{"compound": "HfO2 covered by crystalline Zr3Nb, with 7 O/nm² at the interface", "method": "ML-r2SCAN", "remark": "a learned potential made the glass", "unrelaxed work of adhesion [J m-2]": 3.00}